Formula & Symmetry & Method & Result \\
\hline
NaCa$_{2}$SbCl$_{8}$ & P2/m & ML-r2SCAN+rVV10 & cohesive energy 3.65 eV/atom \\
Sr$_{3}$Hf$_{3}$P$_{10}$N$_{6}$O$_{25}$ & C2/c & ML-r2SCAN shifted to the HSE06 gap & refractive index at 589 nm 1.74 \\